# Approximate values from a learned model for known or invented materials (not simulated directly)

CaAs$_3$ (space group C2/m)
functional: ML-r²SCAN+rVV10
bulk elastic modulus: 50 GPa

Cu$_2$GaSn (space group P2$_1$/m)
functional: ML-r²SCAN+rVV10
bulk elastic modulus: 95 GPa

Y3Co13B2 (space group P6/mmm)
functional: ML-r²SCAN
bulk elastic modulus: 156 GPa

GaRe$_3$C$_2$ (space group P$\bar{6}$m2)
functional: ML-r²SCAN
bulk elastic modulus: 307 GPa

La$_2$MgAg$_3$Sn$_4$ (space group P$\bar{4}$m2)
functional: ML-r²SCAN
bulk elastic modulus: 68 GPa

SmNi2Ge2 (space group I4/mmm)
functional: ML-r²SCAN
bulk elastic modulus: 126 GPa

VWB$_2$ (space group Amm2)
functional: ML-r²SCAN
bulk elastic modulus: 327 GPa

Mn$_2$AlZnGaSi (space group P4/mmm)
functional: ML-r²SCAN
bulk elastic modulus: 98 GPa